Machine-learning estimates, not calculations

Crystal; Space group; Case; Method; Remark; Result
wurtzite GaN; -; B on Ga's site next to B on Ga's site; ML-HSE06; shallow levels aren't counted; +1/0 level below the conduction band minimum 2.6 eV
α-Al2O3; -; Ca_Al-Li_i complex; ML-predicted HSE06; shallow levels aren't counted; +2/+1 transition level relative to the CBM (downward) 7.75 eV
4H-SiC; -; Br_C-Be_i complex; ML-predicted HSE06; shallow levels aren't counted; CBM-referenced depth of ε(0/-1) 0.36 eV
ferroelectric orthorhombic HfO2; -; first-neighbour pair formed by Re on the Hf sublattice and Hf on the O sublattice; ML-predicted HSE06; shallow levels aren't counted; transition level below conduction band (+4/+3) 3.25 eV
HfZrO4; Pc; Si_O-Sr_Hf pair, an ordered alloy; estimated HSE06; shallow levels aren't counted; transition level below conduction band (0/-2) 2.18 eV
monoclinic Ga2O3; -; Ge_Ga-Zn_Ga pair; estimated HSE06; shallow levels aren't counted; +2/+1 level below the conduction band minimum 3.85 eV